Surrogate-model predictions for known or invented materials (not first-principles results):

ML-r2SCAN+rVV10 predicts that La4YBa5 in I4/mmm, no. 139 has an interband ε_2 at 5 eV of 2.1. ML-r2SCAN gives LaY3GaRh in Cm, no. 8 an interband ε_2 at 5 eV of 6.6. ML-r2SCAN gives Sc6InBr4 in Cmcm an interband ε_2 at 5 eV of 4.8. ML-r2SCAN gives YPdAu2 in Pmmn, no. 59 an interband ε_2 at 5 eV of 7.9. ML-r2SCAN+rVV10 predicts that Ba4Pt in Cmmm, no. 65 has an interband ε_2 at 5 eV of 2.4. ML-r2SCAN predicts that Ta2Ti2BPd3W2 in Pm, no. 6 has an interband ε_2 at 5 eV of 12. ML-r2SCAN gives CuAu6In2 in P-62m, no. 189 an interband ε_2 at 5 eV of 4.7. ML-r2SCAN gives Y4LiAl12 in Im-3m, no. 229 an interband ε_2 at 5 eV of 6.9. ML-r2SCAN predicts that Y2Pd3GaAl4 in P-4m2, no. 115 has an interband ε_2 at 5 eV of 7.3. ML-r2SCAN gives Y2SiIrRh2Au2 in C2/m an interband ε_2 at 5 eV of 7.8. ML-r2SCAN gives Sn4Co3Ag in P4/mmm, no. 123 an interband ε_2 at 5 eV of 11. ML-r2SCAN predicts that Ti5PdCo4 in P4/mmm, no. 123 has an interband ε_2 at 5 eV of 10.